* Ca3GaN3 in P6_3/m: ML-r²SCAN mean LO phonon frequency ω_LO 61.6 meV
* AgScTeS in I212121: ML-r²SCAN sum of infrared (IR) band intensities 1577 km/mol